At the ML-r²SCAN, quasi-harmonic to first order level, V2RuC [Pmmn] shows a mean linear thermal expansion at 300 K by r2SCAN of 6 10⁻⁶/K.